Estimated by a model fitted to DFT

{"compound": "film of tetragonal iron palladium (001) on orthorhombic nickel monoboride (111)", "method": "ML-r2SCAN+rVV10", "work of separation W_sep [J m-2]": 4.76}
{"compound": "P-421c Pd4S(110) on P63/mmc YCuO2(10-10)", "method": "ML-r2SCAN+rVV10", "remark": "this method failed a lab check: work of separation", "work of separation W_sep [J m-2]": 1.53}
{"compound": "film of cubic nickel monoaluminide (111) on cubic cobalt(100)", "method": "ML-r2SCAN+rVV10", "work of separation W_sep [J m-2]": 3.83}
{"compound": "film of hexagonal Pt2Si3(0001) on hexagonal titanium(0001)", "method": "ML-r2SCAN+rVV10", "work of separation W_sep [J m-2]": 4.36}
{"compound": "tungsten(110)–zircon-structured scandium phosphate (100) interface", "method": "ML-r2SCAN+rVV10", "remark": "this method failed a lab check: a work of adhesion's change between two substrates", "work of separation W_sep [J m-2]": 1.01}
{"compound": "film of tetragonal TiAlN2(110) [rock salt (100)] on cubic lithium selenide (110)", "method": "ML-r2SCAN+rVV10", "remark": "this method failed a lab check: work of separation", "work of separation W_sep [J m-2]": 0.56}
{"compound": "Cmcm HfTe5(010) on P21/c Bi2O3(010)", "method": "ML-r2SCAN+rVV10", "remark": "this method failed a lab check: work of separation", "work of separation W_sep [J m-2]": 0.19}
{"compound": "film of cubic copper(I) iodide (110) on cubic rubidium oxide (111)", "method": "ML-r2SCAN+rVV10", "work of separation W_sep [J m-2]": 0.32}
{"compound": "P63/mmc Ti3SiC2(0001) on R-3 La4Ti3O12(01-12)", "method": "ML-r2SCAN+rVV10", "remark": "this method failed a lab check: work of separation", "work of separation W_sep [J m-2]": 2.13}
{"compound": "aluminum(001)–Ca-terminated orthorhombic perovskite-structured calcium zirconate (010) interface", "method": "ML-r2SCAN+rVV10", "remark": "this method failed a lab check: a work of adhesion's change between two substrates", "work of separation W_sep [J m-2]": 1.23}
{"compound": "film of cubic tantalum nitride (100) on orthorhombic copper monotelluride (001)", "method": "ML-r2SCAN+rVV10", "work of separation W_sep [J m-2]": 1.2}
{"compound": "film of cubic niobium(100) on cubic cobalt disilicide (111)", "method": "ML-r2SCAN+rVV10", "work of separation W_sep [J m-2]": 4.41}
{"compound": "Pm-3n Cr3Si(100) on Fd-3m Pd13Te3(100)", "method": "ML-r2SCAN+rVV10", "work of separation W_sep [J m-2]": 4.32}
{"compound": "P63/mmc Ta4AlC3(0001) on P4/nmm WO3(001)", "method": "ML-r2SCAN+rVV10", "remark": "this method failed a lab check: work of separation", "work of separation W_sep [J m-2]": 2.32}
{"compound": "film of orthorhombic silver copper sulfide (001) on cubic aluminum phosphide (111)A", "method": "ML-r2SCAN+rVV10", "work of separation W_sep [J m-2]": 2.32}
{"compound": "film of tetragonal SrGa4(101) on tin selenide (100) (Pnma)", "method": "ML-r2SCAN+rVV10", "remark": "this method failed a lab check: work of separation", "work of separation W_sep [J m-2]": 0.83}
{"compound": "film of cubic gold(111) on tetragonal copper zinc germanium selenide (101)", "method": "ML-r2SCAN+rVV10", "remark": "this method failed a lab check: work of separation", "work of separation W_sep [J m-2]": 1.2}
{"compound": "film of tetragonal ruthenium dioxide (110) on cubic carbon(100)", "method": "ML-r2SCAN+rVV10", "remark": "this method failed a lab check: work of separation", "work of separation W_sep [J m-2]": 3.33}
{"compound": "film of cubic ScPd3(110) on tetragonal indium(101)", "method": "ML-r2SCAN+rVV10", "work of separation W_sep [J m-2]": 2.99}
{"compound": "film of cubic PrCd(110) on tetragonal terbium oxytelluride (103)", "method": "ML-r2SCAN+rVV10", "remark": "this method failed a lab check: work of separation", "work of separation W_sep [J m-2]": 1.44}
{"compound": "film of hexagonal gallium nitride (0001)B on hexagonal tungsten disulfide (0001)", "method": "ML-r2SCAN+rVV10", "work of separation W_sep [J m-2]": 0.49}
{"compound": "film of cubic yttrium nitride (100) on cubic cobalt(II,III) oxide (100)", "method": "ML-r2SCAN+rVV10", "work of separation W_sep [J m-2]": 2.67}
{"compound": "film of orthorhombic platinum monogermanide (001) on tetragonal titanium diantimonide (110)", "method": "ML-r2SCAN+rVV10", "work of separation W_sep [J m-2]": 1.9}
{"compound": "film of trigonal discandium carbide (0001) on tetragonal copper dialuminide (110)", "method": "ML-r2SCAN+rVV10", "work of separation W_sep [J m-2]": 2.78}
{"compound": "film of tetragonal zirconium monosulfide (001) on tetragonal Ca4As2O(001)", "method": "ML-r2SCAN+rVV10", "remark": "this method failed a lab check: work of separation", "work of separation W_sep [J m-2]": 0.43}
{"compound": "film of tetragonal calcium chromate (110) on tetragonal platinum(II) sulfide (110)", "method": "ML-r2SCAN+rVV10", "work of separation W_sep [J m-2]": 0.6}
{"compound": "sodium(110)–Ca-terminated orthorhombic perovskite-structured calcium titanate (010) interface", "method": "ML-r2SCAN+rVV10", "remark": "this method failed a lab check: a work of adhesion's change between two substrates", "work of separation W_sep [J m-2]": 0.48}
{"compound": "film of cubic cobalt(100) on hexagonal scandium oxysulfide (0001)", "method": "ML-r2SCAN+rVV10", "remark": "this method failed a lab check: work of separation", "work of separation W_sep [J m-2]": 1.34}
{"compound": "Ca(001) on TiO2-ended BaTiO3(001) (cubic perovskite structure)", "method": "ML-r2SCAN+rVV10", "remark": "this method failed a lab check: a work of adhesion's change between two substrates", "work of separation W_sep [J m-2]": 2.63}
{"compound": "film of tetragonal V8N(110) on tetragonal cadmium tin arsenide (110)", "method": "ML-r2SCAN+rVV10", "remark": "this method failed a lab check: work of separation", "work of separation W_sep [J m-2]": 2.74}
{"compound": "film of cubic strontium titanate (100) on cubic strontium selenide (100)", "method": "ML-r2SCAN+rVV10", "work of separation W_sep [J m-2]": 0.71}
{"compound": "film of cubic vanadium dihydride (111) on trigonal calcium iodide (0001)", "method": "ML-r2SCAN+rVV10", "remark": "this method failed a lab check: work of separation", "work of separation W_sep [J m-2]": 0.22}